# Neural-network predictions for real and hypothetical materials

At the ML-HSE06 level, CuInCOCl4 (P-1, No. 2) shows an optical dielectric constant of 2.91.
According to ML-HSE06, Cs2RbAu3(CN)6 (P6_3/mmc, No. 194) has an optical dielectric constant of 2.84.
At the ML-HSE06, on the structure from r2SCAN+U level, V2Ni2O7 (P-1, No. 2) shows a high-frequency dielectric constant (HSE06) of 4.83.
At the ML-r2SCAN level, TlBi2In3S9 (P2_1/m, No. 11) shows an electronic contribution to the dielectric constant from r2SCAN of 8.5.